At the ML-DFT (PBEsol) level, Ti3TaC3Sb2 [P2_1/m] shows a states at Fermi level of 0.354 per eV per atom.

At the ML-r2SCAN shifted to the HSE06 gap level, CsInP2O7 [P2_1] shows an onset of direct absorption at 10 per μm of 7.60 eV.